Estimates, from a fitted model

Columns: ML-estimated Poisson's ratio; ML-estimated enthalpy of formation [eV/atom]
Rb0.3Cs0.7Br = 0.27 -2.09
MoIr2 = 0.25 -0.30
cubic Ta3Ti2C4N (Fm-3m) = 0.21 -1.01
GaVO4 = 0.30 -2.29
Gd6O11Pb2 = 0.30 -3.15
BaReO3 = 0.29 -2.37
Ga0.72As0.28 = 0.23 -0.16
KSm(CO3)2 = 0.30 -2.39